Calculated results with some random noise added

[approximate HSE06] ferroelectric orthorhombic HfO2, Mg_Hf-N_O pair (remark: Mg_Hf–N_O(-1) has rearranged away from the named sites; the host may rearrange around Mg_Hf–N_O(-1)): -1/-3 charge-state transition energy above the VBM = 2.51 eV